Estimated by a model fitted to DFT

[ML-predicted r2SCAN] 4H-SiC, diffusing Mn interstitials [+2]: long-range migration barrier = 2.74 eV